# Surrogate-model predictions for known or invented materials (not simulated directly)

ML-r2SCAN+rVV10 with HSE06 band edges gives monolayer α-In2Se3 (tetrahedral In down) on NiSi2(111) (remark: this method failed a lab check) an electron barrier of 0.5 eV.
ML-r2SCAN+rVV10 with HSE06 band edges gives monolayer SnO on Mg(0001) (remark: this method failed a lab check) an electron barrier of 1.5 eV.
ML-r2SCAN+rVV10 with HSE06 band edges gives monolayer WSSe (Se side down) on PtTe (remark: this method failed a lab check) an electron barrier of 1.4 eV.
ML-r2SCAN+rVV10 with HSE06 band edges gives a HfTe₂ contact to monolayer PtTe₂ (remark: this method failed a lab check) an electron barrier of 0.8 eV.
ML-r2SCAN+rVV10 with HSE06 band edges predicts that monolayer GaSe on Bi(0001) (remark: this method failed a lab check) has an electron barrier of 0.6 eV.
ML-r2SCAN+rVV10 with HSE06 band edges gives a NiSi₂(111) contact to monolayer WSSe (Se side down) (remark: this method failed a lab check) an electron barrier of 1.1 eV.
ML-r2SCAN+rVV10 with HSE06 band edges gives a NbS₂ contact to monolayer ZrS₂ (remark: this method failed a lab check) an electron barrier of 1.1 eV.
ML-r2SCAN+rVV10 with HSE06 band edges predicts that a RuAl(110) contact to monolayer SnS₂ (remark: this method failed a lab check) has an electron barrier of 0.8 eV.
ML-r2SCAN+rVV10 with HSE06 band edges predicts that a TiN(100) contact to monolayer MoSSe (S side down) (remark: this method failed a lab check) has an electron barrier of 0.1 eV.
ML-r2SCAN+rVV10 with HSE06 band edges gives a Zr(0001) contact to monolayer PtSe₂ (remark: this method failed a lab check) an electron barrier of 1.3 eV.
ML-r2SCAN+rVV10 with HSE06 band edges predicts that a Cu₃Au(111) contact to monolayer InSe (remark: this method failed a lab check) has an electron barrier of 0.3 eV.
ML-r2SCAN+rVV10 with HSE06 band edges gives a ZrSiSe contact to monolayer PbI₂ (remark: this method failed a lab check) an electron barrier of 0.7 eV.
ML-r2SCAN+rVV10 with HSE06 band edges predicts that an AuAl₂(111) contact to monolayer SnS₂ (remark: this method failed a lab check) has an electron barrier of 0.4 eV.
ML-r2SCAN+rVV10 with HSE06 band edges predicts that monolayer PtTe2 on Nb2CS2 (remark: this method failed a lab check) has an electron barrier of 1.0 eV.
ML-r2SCAN+rVV10 with HSE06 band edges predicts that an Al(110) contact to monolayer α-In₂Se₃ (tetrahedral In down) (remark: this method failed a lab check) has an electron barrier of 0.2 eV.
ML-r2SCAN+rVV10 with HSE06 band edges predicts that a Ru(101̄0) contact to monolayer GaS (remark: this method failed a lab check) has an electron barrier of 0.9 eV.
ML-r2SCAN+rVV10 with HSE06 band edges predicts that monolayer α-In2Se3 (octahedral In down) on Al(110) (remark: this method failed a lab check) has an electron barrier of -0.3 eV.
ML-r2SCAN+rVV10 with HSE06 band edges predicts that a NiAl(110) contact to monolayer PbI₂ (remark: this method failed a lab check) has an electron barrier of 0.5 eV.
ML-r2SCAN+rVV10 with HSE06 band edges gives monolayer Bi2Se3 on ZrC(100) (remark: this method failed a lab check) an electron barrier of -0.8 eV.
ML-r2SCAN+rVV10 with HSE06 band edges gives monolayer SnO on Rh(110) (remark: this method failed a lab check) an electron barrier of 2.1 eV.
ML-r2SCAN+rVV10 with HSE06 band edges predicts that monolayer GeS on Ni(100) (remark: this method failed a lab check) has an electron barrier of 0.9 eV.
ML-r2SCAN+rVV10 with HSE06 band edges predicts that a Pd(111) contact to monolayer InSe (remark: this method failed a lab check) has an electron barrier of 0.7 eV.
ML-r2SCAN+rVV10 with HSE06 band edges predicts that a Cr(110) contact to monolayer SnSe (remark: this method failed a lab check) has an electron barrier of 0.8 eV.
ML-r2SCAN+rVV10 with HSE06 band edges gives a NiAl(110) contact to monolayer arsenene (remark: this method failed a lab check) an electron barrier of 0.7 eV.